These calculated values have been blurred a little, so none is exact

We ran approximate HSE06 on the O vacancy next to the O monovacancy in InGaZnO4 (space group P2/m) (an ordered alloy) (remark: v_O–v_O(+4) may not be converged) and found that its location of ε(+4/+2) above the valence band edge is 1.13 eV. When N substituting for O immediately neighbouring an empty O lattice site in polar orthorhombic HfO2 is calculated with approximate HSE06 (remark: a level of N_O–v_O may be missing), the +1/0 thermodynamic level (from VBM) is 4 eV. When the first-neighbour pair formed by La at a site normally held by Hf and a vacancy on the O sublattice in Hf0.5Zr0.5O2 in hafnia's polar orthorhombic form, with Hf and Zr in alternate (001) planes is calculated with approximate HSE06, the ε(-1/-2) − E_V is 6.02 eV. When a vacant O site immediately neighbouring Al occupying one Ga site in monoclinic Ga2O3 is calculated with approximate HSE06 (remark: Al_Ga–v_O(+2) has rearranged away from the named sites), the +2/0 ionization level above the VBM is 2.66 eV. When a Si vacancy in sinoite (Si2N2O) is calculated with approximate HSE06 (remark: a lower state of v_Si(+1) may be missing; v_Si can rearrange into a lower defect), the transition level above valence band (+1/0) is 1.13 eV. When Al on Ga's site next to a vacancy of Ga in hexagonal GaN is calculated with approximate HSE06, the transition level above valence band (-1/-2) is 1.58 eV. We ran approximate HSE06 on S substituting for C in 4H-SiC and found that its ε(+2/+1) above the valence band maximum is 2.42 eV. When a vacant N site directly beside Si on the Al sublattice in wurtzite AlN is calculated with approximate HSE06 (remark: Si_Al–v_N(-4) may not be converged), the ε(-3/-4) above the valence band maximum is 6.03 eV.